Estimates, from a fitted model

# ML-estimated thermal conductivity [W/(m K)]; ML-estimated formation enthalpy [eV/atom]; ML-estimated highest optical phonon frequency [cm⁻¹]; ML-estimated Young's modulus [GPa]; ML-estimated Debye temperature [K]
Sc2Ti2O7 | 3.2 -3.56 818 258 660
Ca₂Be₂P₃ | 4.7 -0.96 583 114 490
CaSnAs₂ | 2.6 -0.62 242 46.7 220
Pt₀.₀₄Mn₀.₉₆O | 6.4 -1.95 344 141 480
CsHoBr4 | 0.54 -2.20 191 18.3 120
Al₁.₇Mn₀.₃O₃ | 8 -3.30 837 287 830
ordered In₀.₅Al₀.₅Sb | 7.0 -0.21 315 65 240
Sm₁.₂Mg₁.₈Si₂ | 13 -0.57 355 130 420
Sr₄CeGe₃O₁₂ | 2.8 -2.88 829 123 420
SnSr₀.₀₁Pb₀.₉₉S₂ | 0.51 -0.53 257 50.1 200
Ho2TeO2 | 4.2 -3.27 491 108 270
Ba₀.₄₇Sn₀.₅₃S | 1.2 -1.41 285 44.7 200
TiZn0.5Ga2.5 | 37 -0.41 276 177 420
Te0.96O0.04 | 1.4 -0.05 227 40.5 150
Na₂BeH₄ | 4.5 -0.29 1733 40.8 530
Rb₃Bi₂I₆Cl₃ | 0.24 -1.15 216 17.5 120
Er₂SrNiO₅ (#71) | 2.5 -3.13 769 190 380
MgGeP2 | 21 -0.41 404 87 400
Ba₅As₃O₁₂F | 1.7 -2.73 887 78 320
Ca₄ErBi₃O₁₀ | 1.3 -2.50 682 89 310
Mn₃Si₅Se₃S₁₃ | 2.6 -0.79 590 34.5 230
Li2SiTe3 | 2.0 -0.65 429 23.5 170
Zn₀.₂Sr₀.₈F₂ | 2.0 -3.90 430 83 370
HfCrSb | 4.9 -0.43 243 159 290